These calculated values have been blurred a little, so none is exact

## bixbyite In2O3 (Ia-3), Mo at a site normally held by In adjacent to a single C atom replacing O
approximate HSE06 results
remark: a level of C_O–Mo_In may be missing
+3/+1 ionization level above the VBM: 2.55 eV

## zinc-blende GaAs, substitutional In on the Ga sublattice next to S substituting for As
approximate HSE06 results
binding energy (positive if they attract) (Fermi level at the valence band's top): 0.45 eV